Calculated results with some random noise added

Task: estimate the approximate hybrid DFT (HSE06) result for Si on Al's site next to Ti on Al's site in alpha-Al2O3 (R-3c).
Answer: complex binding energy (Si_Al′ + Ti_Al′ ⇌ (Si_Al–Ti_Al)′′, isolated defects minus complex) 0.19 eV

Task: estimate the approximate hybrid DFT (HSE06) result for a defect pair of zirconium on the hafnium site and an oxygen monovacancy (ZrHf–VO) in m-hafnium oxide.
Answer: (-/0) level relative to the valence band maximum 5.18 eV

Task: estimate the approximate hybrid DFT (HSE06) result for P on N's site next to interstitial N in wurtzite GaN (P63mc).
Answer: complex binding energy (P_N× + Nᵢ′ ⇌ (P_N–Nᵢ)′, isolated defects minus complex) 0.3 eV

Q: What does approximate hybrid DFT (HSE06) give for W on Hf's site next to a vacancy of O in HfZrO4 (Pc) (an ordered alloy) (remark: some electrons of W_Hf–v_O(-4) may be the host's own; some electrons of W_Hf(-3) may be the host's own)?
A: The complex binding energy (W_Hf′′′ + V_O′ ⇌ (W_Hf–V_O)′′′′, isolated defects minus complex) is 1.43 eV.